Machine-learning estimates, not calculations

a film of tetragonal Cu2CdGeTe4(110) on rhombohedral CsGeI3(11-20) was studied in ML-predicted r2SCAN+rVV10, where its work of separation equals 0.3 J m⁻².

Within ML-predicted r2SCAN+rVV10, a film of hexagonal MoTe2(0001) on tetragonal ThSiO4(100) is found to have a work of separation of 0.38 J m⁻².